Estimated by a model fitted to DFT

ML-predicted r²SCAN run on gallium phosphide (GaP), As_i migration, 1+ charge state finished: migration barrier = 0.6 eV